Output of a DFT surrogate for real and hypothetical materials

With ML-r2SCAN with HSE06 band edges, we obtain for Cl at the O position (ClO) in WO<sub>3</sub> (tungstic oxide) (P2<sub>1</sub>/c) (optimal growth conditions for forming the defect) (remark: further charges may be stable) a ΔH<sub>f</sub> (E<sub>F</sub> = E<sub>VBM</sub> + E<sub>g</sub>/2) of -0.18 eV.
With ML-r2SCAN+rVV10 with HSE06 band edges, we obtain for the Ag<sub>2</sub>SO<sub>4</sub>(111)/SnO<sub>2</sub>(100) interface, fit 2 a valence band step from SnO<sub>2</sub> to Ag<sub>2</sub>SO<sub>4</sub> of 1.54 eV.
Calculations on the (100) facet of YMo<sub>3</sub>N<sub>4</sub> (Pm-3m) with an ML model of the study of adsorption in HSE06 (starting from r2SCAN's structures) yield an OH adsorption energy (HSE06) of -1.03 eV.
With an ML model of a dielectric-dependent hybrid+SOC, we obtain for the LaAl<sub>x</sub>In<sub>1−x</sub>O<sub>3</sub> (x = 0.25)/Sr<sub>0.5</sub>Ca<sub>0.5</sub>Sn<sub>0.5</sub>Ti<sub>0.5</sub>O<sub>3</sub> heterojunction (substrate: LaGaO<sub>3</sub>(001)) (remark: this method failed a lab check) a conduction band step from LaAl<sub>0.25</sub>In<sub>0.75</sub>O<sub>3</sub> to Sr<sub>0.5</sub>Ca<sub>0.5</sub>Sn<sub>0.5</sub>Ti<sub>0.5</sub>O<sub>3</sub> of -0.76 eV.
With ML-r2SCAN+rVV10 with HSE06 band edges, we obtain for the cubic GeTe(100)/Cu<sub>2</sub>ZnSnSe<sub>4</sub>(100) interface a valence band step from Cu<sub>2</sub>ZnSnSe<sub>4</sub> to GeTe of 0.82 eV.
With ML-r2SCAN, we obtain for La<sub>10</sub>SiSn<sub>3</sub>Ge<sub>2</sub>N<sub>7</sub> (R3m) an unscreened plasma frequency of 2.06 eV.
With an ML model of the study of adsorption in HSE06+D4 (starting from r2SCAN's structures), we obtain for the (109) facet of Y<sub>2</sub>PtN<sub>2</sub> (I4/mmm) an E<sub>ads</sub>(O) from HSE06+D4 of -0.31 eV.
With ML-r2SCAN, we obtain for Ta<sub>2</sub>Mo<sub>3</sub>S<sub>14</sub> (Imm2) an ε<sub>∞</sub> (r2SCAN) of 7.96.
With ML-r2SCAN, we obtain for SrSn<sub>3</sub>Pd<sub>7</sub>Pb<sub>3</sub> (R3m) an unscreened plasma frequency of 4.32 eV.
Calculations on Nb<sub>4</sub>Ni<sub>2</sub>S (Fd-3m) with ML-r2SCAN yield a B<sub>0</sub> of 203 GPa.
With ML-DD-RSH-CAM with spin-orbit coupling, we obtain for Rb<sub>2</sub>VSe<sub>3</sub> (C2/m) a predicted energy gap of 3.00 eV.
With ML-r2SCAN, we obtain for FeNi<sub>3</sub> (Fm-3m) an orientation-averaged linear expansion coefficient α(300 K) of 10.7 ×10⁻⁶ K⁻¹.
Calculations on the Ti<sub>2</sub>N/AlSb(001) interface with ML-r2SCAN yield an interfacial energy γ of 1.12 J/m².
Calculations on the (01-12) facet of Ba<sub>6</sub>RhS (R-3) with ML-PBEsol yield a WF of 2.26 eV.
With ML-r2SCAN+rVV10 with HSE06 band edges, we obtain for the AlGaN<sub>2</sub>(100) [wurtzite (11-20)]/ZrMo<sub>2</sub>O<sub>8</sub>(001) interface a valence band step from ZrMo<sub>2</sub>O<sub>8</sub> to AlGaN<sub>2</sub> of 1.59 eV.
Calculations on ordered BaNa<sub>0.5</sub>Li<sub>0.5</sub>H<sub>3</sub> (Pna2<sub>1</sub>) with ML-r2SCAN (remark: without LO-TO splitting) yield an ω<sub>max</sub>(Γ) of 1201 cm⁻¹.
Calculations on amorphous Si<sub>0.57</sub>Al<sub>0.3</sub>Y<sub>0.13</sub>O<sub>x</sub> with an ML model of a learned potential yield a volumetric mass density of 2.74 g/cc.
With ML-r2SCAN, we obtain for Cu3Sb2Te3 (P6/mmm) (remark: without LO-TO splitting) an ω<sub>max</sub>(Γ) of 186 cm⁻¹.
Calculations on SrTb<sub>2</sub>O<sub>4</sub> (Pnma) with ML-r2SCAN and HSE06 yield an optical permittivity ε<sub>opt</sub> of 3.74.
Calculations on Lu<sub>6</sub>Sc<sub>2</sub>Te<sub>6</sub>WN<sub>6</sub> (P1) with ML-r2SCAN+rVV10 yield an effective mass of electrons of 1.06 m0.
With ML-HSE06+SOC, we obtain for the InAs/Mg<sub>x</sub>Zn<sub>1−x</sub>S (x = 0.1875) heterojunction (substrate: InP(001)) (remark: this method failed a lab check) a valence band step from Mg<sub>0.1875</sub>Zn<sub>0.8125</sub>S to InAs of 1.35 eV.
With ML-r2SCAN+rVV10 with HSE06 band edges, we obtain for a film of PrMg<sub>2</sub>(110) on Si<sub>2</sub>N<sub>2</sub>O(110), fit 3 (remark: this method failed a lab check; 4f levels left out) an n-type barrier height of 3.13 eV.
Calculations on W2MnCoIr2Al2 (P-4m2) with ML-r2SCAN yield a B<sub>0</sub> of 243 GPa.
Calculations on C<sub>10</sub>H<sub>16</sub>Li<sub>4</sub>I<sub>2</sub>O<sub>10</sub> (P-1) with ML-r2SCAN+rVV10 yield an effective mass of electrons of 7.8 m0.
With ML-r2SCAN, we obtain for crystalline Zr3Hf on amorphous HfSiO4 with 2 O/nm² between them (remark: a learned potential made the glass) a rigid work of separation of 2.72 J/m².
With ML-r2SCAN, we obtain for K2Ca2Gd4V2O13 (Aea2) an optical permittivity ε<sub>opt</sub> of 4.30.
Calculations on Ca<sub>3</sub>Al<sub>5</sub>Ge<sub>10</sub>Bi<sub>2</sub>Ir<sub>5</sub> (I4mm) with ML-r2SCAN yield an unscreened plasma frequency of 2.77 eV.
Calculations on the (11-22) facet of ordered Ba<sub>0.5</sub>Sr<sub>0.5</sub>AuBi (P-3m1) with ML-r2SCAN+rVV10 yield a WF of 3.24 eV.
With ML-r2SCAN+rVV10 with HSE06 band edges, we obtain for a film of YB<sub>6</sub>(110) on Bi<sub>2</sub>MgO<sub>6</sub>(100) (remark: this method failed a lab check) an n-type barrier height of -0.95 eV.
With ML-r2SCAN, we obtain for GaCr<sub>3</sub>Se<sub>6</sub> (P3m1) a B<sub>0</sub> of 51.3 GPa.
Calculations on the Mg(0001)/Zr<sub>2</sub>Si(101) interface with ML-r2SCAN+rVV10 (remark: this method failed a lab check) yield a work of interfacial separation of 1.92 J/m².
Calculations on the Ag<sub>2</sub>SiO<sub>3</sub>(001)/cubic SrZrO<sub>3</sub>(100) interface with ML-r2SCAN+rVV10 with HSE06 band edges yield a valence band step from SrZrO<sub>3</sub> to Ag<sub>2</sub>SiO<sub>3</sub> of 0.38 eV.